Surrogate-model predictions

With ML-predicted HSE06, we obtain for the Cu_C–Si_C complex in 4H-SiC (space group P63mc) (remark: shallow levels aren't counted) a trap level Et − Ev (0/−1) of 1.48 eV. Calculations on Mg on Hf's site next to interstitial Mn in HfO2 (space group Pca21) with estimated HSE06 (remark: shallow levels aren't counted) yield a trap level Et − Ev (−1/−2) of 4.23 eV.